# Estimates from a network trained on simulations for possibly hypothetical materials (not first-principles results)

[ML-r2SCAN] Rb2BeCu3AuO6 (space group R-3m): static permittivity = 7.0